Machine-learning estimates, not calculations

crystal	theory	remark	W_sep [J m-2]
fcc Cu(100)/hexagonal AuSn(101̄0)	ML-estimated r2SCAN+rVV10	-	2.1
Fm-3m LaN(100) on F-43m CuI(100)	ML-estimated r2SCAN+rVV10	-	1
Ga(010) on LaPO4(001) (monazite structure)	ML-estimated r2SCAN+rVV10	this method failed a lab check: a work of adhesion's change between two substrates	0.6
monoclinic Ir₄Si₅(001)/bcc Na(100)	ML-estimated r2SCAN+rVV10	-	1.5
hexagonal Sm(0001)/rhombohedral La₄Ti₃O₁₂(0001)	ML-estimated r2SCAN+rVV10	this method failed a lab check: work of separation	1.8
monoclinic TaS₃(101̄)/tetragonal NbAs(001)	ML-estimated r2SCAN+rVV10	-	2.2
Pm-3m ScRh3(110) on P21/c LaTaO4(001)	ML-estimated r2SCAN+rVV10	this method failed a lab check: work of separation	1.9
hexagonal Nb₂GaC(101̄0)/bcc Mo(110)	ML-estimated r2SCAN+rVV10	-	2.9
AlB2-type YSi₂(112̄0)/tetragonal FePd(101)	ML-estimated r2SCAN+rVV10	-	2.7
cubic YZn(100)/orthorhombic FeAl₆(001)	ML-estimated r2SCAN+rVV10	-	2.8
orthorhombic Ti₆Ge₅(010)/C49 ZrSi₂(010)	ML-estimated r2SCAN+rVV10	-	3.1
Be(0001) on TiAl-ended Ti3AlN(111) (antiperovskite structure)	ML-estimated r2SCAN+rVV10	this method has passed no lab check, and failed one on pairs that react	3.8